Estimated by a model fitted to DFT

Within ML-estimated r²SCAN+rVV10, a hexagonal dysprosium(0001)/Fe2P-type palladium silicide (10-10) stack is found to have an ideal work of separation of 3.8 J/m2.